Neural-network predictions for materials that may not exist.

ML-r2SCAN meta-GGA gives monoclinic YbP2N4 (#9) an E_f of -0.92 eV/atom.
ML-r2SCAN meta-GGA predicts that ScHO (F-43m) (temperature: 300) has a direction-averaged phonon thermal conductivity of the isotopically pure crystal at room temperature from the Boltzmann transport equation with r2SCAN of 27.9 W/m·K.
ML-DFT (PBEsol) gives AgZn6In (Pmm2) a predicted energy gap of 0.00 eV.
ML-r²SCAN with hybrid band edges predicts that amorphous PLaO4 on 4H-SiC (remark: a learned potential made the glass; this method failed a lab check) has an electron tunneling barrier of 2.64 eV.